Surrogate-model predictions

VNi3(112) (I4/mmm)/AlF3(10-11) (R-3c); ML-predicted r2SCAN+rVV10 (remark: this method failed a lab check: work of separation); work of separation 1 J/m²
Pd(001) on TaN(110) (rock salt structure); ML-predicted r2SCAN+rVV10 (remark: this method has passed no lab check, and failed one on pairs that react); work of separation 4.1 J/m²